Pd5B2 on SiGe(001)
functional: ML-r2SCAN with HSE06 band edges
remark: this method failed a lab check
hole injection barrier: 0.29 eV